Compound & Space group & Functional & Real part of the refractive index at 589 nm with the electric field perpendicular to c \\
\hline
rubidium indium chromium fluoride (RbInCrF₆) & P3m1 & ML-r2SCAN+U shifted to the HSE06 gap & 1.50 \\